At the ML model of the study of adsorption in HSE06 (starting from r²SCAN's structures) level, the (011) surface of BaNaB$_{3}$O$_{6}$ (C222$_{1}$) shows a DFT-HSE06 adsorption energy of atomic oxygen of 3.0 eV.

At the ML-RPBE level, the (110) surface of Hf-Ni-Al compound Hf$_{3}$NiAl$_{8}$ (C2/m) shows an adsorption energy of atomic chlorine at the GGA-RPBE level of -1.7 eV.

According to an ML model of the study of adsorption in HSE06+D4 (starting from r²SCAN's structures), the (20-21) surface of TiZnCuPt (P-3m1) has an energy change on hydrogen adsorption using the HSE06 hybrid functional with Grimme's D4 dispersion of -0.8 eV.

According to an ML model of the study of adsorption in HSE06+D4 (starting from r²SCAN's structures), the (021) surface of tantalum vanadium oxide Ta$_{2}$V$_{3}$O$_{12}$ (Pbcn) has a HSE06-D4 adsorption energy of OH of -0.7 eV.

At the ML-RPBE level, the (20$\bar{2}$1) surface of Ru-Sn compound Ru$_{3}$Sn (P6$_{3}$/mmc) shows an adsorption energy of atomic carbon at the GGA-RPBE level of 1.6 eV.

At the ML-r2SCAN meta-GGA level, the (210) surface of NiCoSi (Pnma) shows a r2SCAN-calculated hydrogen adsorption energy ΔE_H of -0.7 eV.

According to ML-r2SCAN meta-GGA, the (110) surface of Mg-Zn compound Mg$_{4}$Zn$_{5}$ (I4/mmm) has a r2SCAN-calculated oxygen adsorption energy ΔE_O of -1.4 eV.

At the ML-RPBE level, the (111) surface of V-Ga compound VGa$_{3}$ (Pm$\bar{3}$m) shows an adsorption energy of atomic hydrogen at the GGA-RPBE level of 0.1 eV.